ML-r²SCAN+rVV10 gives cubic TaN(100) on top of tetragonal TeO$_{2}$(101) a shortest distance across of 1.90 Å.
ML-r²SCAN+rVV10 gives NaCl-type ThSe(100) on top of fcc Au(100) a shortest distance across of 2.95 Å.
ML-r²SCAN+rVV10 predicts that Pm-3m Cu3Au(100) on P-4m2 AlGaAs2(100) [zincblende (110)] has a shortest distance across of 2.38 Å.
ML-r²SCAN+rVV10 gives tetragonal InGaSb$_{2}$(100) [zincblende (110)] on top of cubic CaF$_{2}$(111) a shortest distance across of 2.27 Å.
ML-r²SCAN+rVV10 predicts that α-Al(111) on top of tetragonal Ba$_{2}$ZnN$_{2}$(101), lattice match 2 has a shortest distance across of 1.94 Å.
ML-r²SCAN+rVV10 gives tetragonal Ba$_{2}$HfS$_{4}$(001) on top of zircon-type YVO$_{4}$(110) a shortest distance across of 2.67 Å.
ML-r²SCAN+rVV10 predicts that P-3m1 ThCu2P2(10-11) on Pnma YScO3(001) has a shortest distance across of 2.04 Å.
ML-r²SCAN+rVV10 gives Fm-3m NaBr(100) on Pnma Zr3N4(100) a shortest distance across of 2.41 Å.
ML-r²SCAN+rVV10 gives Fm-3m Pd(111) on Fdd2 PtF4(110) a shortest distance across of 2.13 Å.
ML-r²SCAN+rVV10 predicts that cubic Laves phase YNi$_{2}$(110) on top of trigonal Pr$_{2}$O$_{2}$Se(0001) has a shortest distance across of 1.94 Å.
ML-r²SCAN+rVV10 gives rhombohedral Ti$_{5}$Al$_{2}$C$_{3}$(0001) on top of WS$_{3}$(100) [Pnma] a shortest distance across of 2.30 Å.
ML-r²SCAN+rVV10 predicts that orthorhombic YGe(001) on top of cubic PbTe(110) has a shortest distance across of 2.83 Å.